Estimates for ideal, clean interfaces

{"compound": "trigonal Ag₂BaS₂(0001) on top of rhombohedral TlErS₂(0001)", "method": "estimated r²SCAN+rVV10", "interface separation energy [J/m^2]": 0.36}
{"compound": "Fm-3m ZrC(100) on Fm-3m Ar(100)", "method": "estimated r²SCAN+rVV10", "remark": "this method failed a lab check: work of separation", "interface separation energy [J/m^2]": 0.19}
{"compound": "I4/m Nb4N5(100) on Fm-3m NdSe(100)", "method": "estimated r²SCAN+rVV10", "interface separation energy [J/m^2]": 1.95}
{"compound": "cubic niobium(111) on top of rhombohedral CaGa₂As₂(101̄4)", "method": "estimated r²SCAN+rVV10", "remark": "this method failed a lab check: work of separation", "interface separation energy [J/m^2]": 2.42}
{"compound": "In(101) on GeO2(100) (rutile structure)", "method": "estimated r²SCAN+rVV10", "remark": "this method failed a lab check: a work of adhesion's change between two substrates", "work of interfacial separation per unit area [J/m^2]": 0.52}
{"compound": "cubic radium(110) on top of orthorhombic trinickel boride (010)", "method": "estimated r²SCAN+rVV10", "interface separation energy [J/m^2]": 2.36}
{"compound": "rhombohedral bismuth(0001) on top of rhombohedral nickel titanate (0001)", "method": "estimated r²SCAN+rVV10", "remark": "this method failed a lab check: work of separation", "interface separation energy [J/m^2]": 0.75}
{"compound": "tetragonal tin(IV) fluoride (001) on top of tetragonal copper zinc germanium selenide (001)", "method": "estimated r²SCAN+rVV10", "interface separation energy [J/m^2]": 0.43}